Predictions of a model fitted to DFT for real and hypothetical materials (not calculations):

We ran ML-DFT (r2SCAN) on ZrO2 with a Zr3Ag metal gate (remark: a learned potential made the glass; this method failed a lab check) and found that its effective work function is 3.7 eV.